Estimated by a model fitted to DFT

Q: What does ML-estimated r²SCAN+rVV10 give for P4/mbm YB4(110) on Fddd TiSi2(010)?
A: The work of separation (WoS) is 2.77 J m⁻².